orthorhombic Ba5SiSb2 in #62; ML-r2SCAN+rVV10; predicted bandgap energy: 0.58 eV
trigonal CuCoCr2S6 in #156; ML-r2SCAN+rVV10; predicted bandgap energy: 0.00 eV
orthorhombic Zr2Pt3Bi3 in #43; ML-r2SCAN+rVV10; predicted bandgap energy: 0.00 eV
trigonal Ti9Ge4Pb3 in #162; ML-r2SCAN; predicted bandgap energy: 0.00 eV